Crystal, Symmetry, System, Functional, Remark, Result
MgCN2(01-12)/cubic CdSe(110) interface, -, -, ML-r2SCAN+rVV10 with HSE06 band edges, -, hole barrier from the film into the substrate -0.61 eV
GaK3As2, #15, -, ML-r2SCAN+rVV10, without LO-TO splitting, highest-frequency Γ mode without LO–TO splitting 267 cm⁻¹
(310) Po3La2N2 surface, #5, -, ML-DFT (r2SCAN), -, workfunction 4.09 eV
NbScO4, #60, at 300 K, ML-DFT (r2SCAN), -, monoisotopic lattice thermal conductivity 5.9 W/m·K